Calculated results with some random noise added

Task: estimate the approximate r2SCAN result for F substituting O and migrating via a O vacancy in charge state +3 in bixbyite Sc2O3 (remark: The guest and the vacancy have formal charges of one sign, so they may repel, and be kept together only by the definition).
Answer: migration barrier (in all three dimensions) 0.8 eV

Task: estimate the approximate HSE06 result for N on the S site next to W at a Mo site in bulk 2H-MoS2.
Answer: pair binding energy at total charge -1 -0.05 eV

Q: What does approximate HSE06 give for C replacing an O atom next to Hf at an Al site in α-Al2O3 in R-3c?
A: The transition level above valence band (+2/+1) is 2.05 eV.

Q: What does approximate r2SCAN give for Sn on Ge moving with a neighbouring V_Ge in the -1 charge state in germanium (unpaired electrons: 1) (remark: At the lowest form or the saddle a carrier is only weakly bound, and spreads over much of the supercell; The program warned of excitonic_instability at the lowest form or on the highest hop, so an electronic state may not be the lowest)?
A: The migration barrier (in all three dimensions) is 0.79 eV.

Task: estimate the approximate HSE06 result for Al occupying one B site immediately neighbouring Al occupying one B site in h-BN (remark: Al_B–Al_B(0) has rearranged away from the named sites).
Answer: energy released by the reaction Al_B(0) + Al_B(0) → Al_B–Al_B(0) 0.2 eV

Task: estimate the approximate HSE06 result for B substituting for Be next to a vacant O site in wurtzite BeO (remark: B_Be–v_O can rearrange into a lower defect).
Answer: +1/-1 ionization level above the VBM 6.77 eV

Q: What does approximate HSE06 give for As on Si's site next to As on Si's site in silicon?
A: The binding energy (positive if they attract) (As_Si(+1) + As_Si(+1) + e⁻ → As_Si–As_Si(+1)) is 0.19 eV.

Task: estimate the approximate HSE06 result for one La atom in place of a host Hf atom paired with one N atom in place of a host O atom at nearest-neighbour distance in HfZrO4 in Pc (an ordered alloy).
Answer: +2/0 level relative to the VBM 2.06 eV